Neural-network predictions for possibly hypothetical materials (not first-principles results):

an ML model of the study of adsorption in HSE06+D4 (starting from r²SCAN+rVV10's structures) run on Ga6 Mo1 Nb1(110) surface (P4/mmm) finished: adsorption energy of O by HSE06+D4 = -0.8 eV
an ML model of the study of adsorption in HSE06+D4 (starting from r²SCAN+rVV10's structures) run on Ag5 Ba2 Lu1 S6(201) surface (C2/m) finished: adsorption energy of S by HSE06+D4 = 0.3 eV
ML-RPBE run on C1 Cr1 Th2(010) surface (Cmcm) finished: adsorption energy of C by RPBE = 1.5 eV
an ML model of the study of adsorption in HSE06+D4 (starting from r²SCAN+rVV10's structures) run on YTa6C3S6 (C2/m), (001) surface finished: adsorption energy of O by HSE06+D4 = 0.1 eV
ML-RPBE run on Mn2 N3 Ti1(001) surface (I4/mmm) finished: adsorption energy of OH by RPBE = 0.2 eV
an ML model of the study of adsorption in HSE06+D4 (starting from r²SCAN+rVV10's structures) run on C1 Zn1 Zr2(0001) surface (P6₃/mmc) finished: adsorption energy of O by HSE06+D4 = -3.4 eV
ML-RPBE run on Cd1 Co1 Mg1 Tc1(132) surface (Pmm2) finished: adsorption energy of N by RPBE = -0.6 eV
an ML model of the study of adsorption in HSE06+D4 (starting from r²SCAN's structures) run on Sc6C3P (P21/m), (001) surface finished: adsorption energy of O by HSE06+D4 = -3.6 eV
ML-RPBE run on NaInGe (F-43m), (110) surface finished: adsorption energy of C by RPBE = 3.8 eV
ML-RPBE run on Cd2 Co3 P1(110) surface (P4₁32) finished: adsorption energy of N by RPBE = -0.2 eV
an ML model of the study of adsorption in HSE06 (starting from r²SCAN's structures) run on B3 Mo5(114) surface (I4/mcm) finished: adsorption energy of H by HSE06 = -1.1 eV
ML-RPBE run on Ba1 Ga2 Ge2(103) surface (I4/mmm) finished: adsorption energy of S by RPBE = -1.0 eV
an ML model of the study of adsorption in HSE06+D4 (starting from r²SCAN's structures) run on Bi14 Mg12 O29 S4(031) surface (Pnma) finished: adsorption energy of NH3 by HSE06+D4 = -1.2 eV
ML-RPBE run on Dy2CuAg (Fm-3m), (111) surface finished: adsorption energy of CO by RPBE = -1.6 eV
an ML model of the study of adsorption in HSE06+D4 (starting from r²SCAN's structures) run on Au1 Si1 Y2(001) surface (Amm2) finished: adsorption energy of O by HSE06+D4 = -1.9 eV
ML-r2SCAN meta-GGA run on Li3O2(CO3) (P21/c), (010) surface finished: adsorption energy of CH3 by r2SCAN = 0.4 eV
ML-r2SCAN meta-GGA run on LuPd4Ge (Cmmm), (010) surface finished: adsorption energy of N by r2SCAN = 0.6 eV
an ML model of the study of adsorption in HSE06 (starting from r²SCAN's structures) run on YK2Sn5Te8 (I4/mmm), (110) surface finished: adsorption energy of CO by HSE06 = -0.3 eV
ML-r2SCAN meta-GGA run on Cr2 O9 Sc4(101̄4) surface (P3̄c1) finished: adsorption energy of OH by r2SCAN = -0.7 eV
ML-RPBE run on Ac2 Se2 Te1(102) surface (I4̄2d) finished: adsorption energy of COOH by RPBE = 0.0 eV
ML-r2SCAN meta-GGA run on As1 La1 Pd1 Rh1 Sn1(100) surface (P4/nmm) finished: adsorption energy of H by r2SCAN = -0.5 eV
ML-RPBE run on Au3 In2 Ni1 Ti2(113) surface (P4̄m2) finished: adsorption energy of H by RPBE = -0.3 eV
ML-r2SCAN meta-GGA run on La1 O4 Sb1(010) surface (Cm) finished: adsorption energy of H by r2SCAN = -0.7 eV
ML-r2SCAN meta-GGA run on Fe6 Si1 V1(001) surface (P4/mmm) finished: adsorption energy of HCOO by r2SCAN = -2.6 eV
ML-RPBE run on Ca1 O2(011) surface (Pnma) finished: adsorption energy of H by RPBE = -0.3 eV
ML-RPBE run on HfPdAl2 (R-3m), (0001) surface finished: adsorption energy of CO by RPBE = -1.4 eV
ML-RPBE run on InAsTe3 (P21/m), (001) surface finished: adsorption energy of H by RPBE = 0.8 eV
ML-RPBE run on Be9Zn9Te8 (P21/c), (110) surface finished: adsorption energy of OH by RPBE = -1.2 eV
ML-RPBE run on Al1 C2 Nd3(101̄1) surface (P6₃/mmc) finished: adsorption energy of OH by RPBE = -2.0 eV
ML-RPBE run on In1 Li1 Mg1 Zn3(101̄2) surface (P3m1) finished: adsorption energy of H by RPBE = 0.1 eV
ML-RPBE run on Ag7 B7 Hg1 Te22 Zn7(010) surface (Cm) finished: adsorption energy of CO by RPBE = -0.4 eV
ML-RPBE run on Mn2 Se3(101̄1) surface (R3̄m) finished: adsorption energy of CO by RPBE = -0.3 eV